Estimates only: a machine-learned model predicted what each named method would give, and no value below is a calculation or measurement. Some random noise has been added.

The interface segregation energy (referenced to the dopant inside the semiconductor, negative if the best interface site attracts it) obtained with ML-predicted r2SCAN for Ga occupying one Ge site at the interface of Ge(111) with an overlayer of Y5Ge3 (remark: an idealized interface) is -0.4 eV.
If ML-predicted HSE06 is used for Cu at an interstitial site trapped by the dopant-decorated vacancy MgV in germanium (remark: all defects neutral), the resulting binding energy of the added interstitial is 2.6 eV.
Turning to baddeleyite-type HfO2(-111) covered first with 1.0e15 Mg atoms per square centimetre and then with Cu(111) (remark: this method failed a lab check: a work of adhesion's change between two substrates), the ML-predicted r2SCAN+rVV10 relaxed work of separation amounts to 1.4 J/m2.
Here the work of separation (relaxed, with the impurity staying on whichever surface gives the lower energy) for the Os(0001)/Ta2C(01-12) (anti-CdI2 structure) boundary decorated with a sheet density of 3.3e14 Cl atoms per cm² (remark: this method has passed no lab check, and failed one on pairs that react) is given by ML-predicted r2SCAN+rVV10 as 2.43 J/m².
